K3CrTe2S4 (C2221) / ML-r²SCAN / predicted band gap 0.8 eV
Mn4GaSnSb3 (No. 26) / ML-r²SCAN / predicted band gap 0.0 eV
Ti4GeC2Bi (P-6m2) / ML-r²SCAN / predicted band gap 0.0 eV
TiZn2SiAg14Ir2 (No. 140) / ML-r²SCAN / predicted band gap 0.0 eV
Zr9V9B3N2 (No. 221) / ML-r²SCAN / predicted band gap 0.0 eV
ScHf2TaNi4Sb4 (No. 111) / ML-r²SCAN / predicted band gap 0.5 eV
Co2Pt3Zn (No. 194) / ML-r²SCAN / predicted band gap 0.0 eV
Nb3Ge3RuPbO13 (No. 160) / ML-r²SCAN+rVV10 / predicted band gap 0.1 eV
Ba2LaSbO6 (No. 225) / ML-r²SCAN / predicted band gap 4.8 eV
C12H16NiS8 (No. 6) / ML-r²SCAN+rVV10 / predicted band gap 0.1 eV
Ca4MgN (No. 12) / ML-r²SCAN / predicted band gap 0.0 eV
K3AgRuO4 (No. 15) / ML-r²SCAN / predicted band gap 1.0 eV
MoOF (No. 166) / ML-r²SCAN / predicted band gap 1.4 eV
Y6Ni2Cu (No. 189) / ML-r²SCAN+rVV10 / predicted band gap 0.0 eV
CaO2 (calcium peroxide) (No. 15) / ML-r²SCAN+rVV10 / predicted band gap 3.8 eV
GeMgSnF6 (No. 163) / ML-r²SCAN / predicted band gap 3.9 eV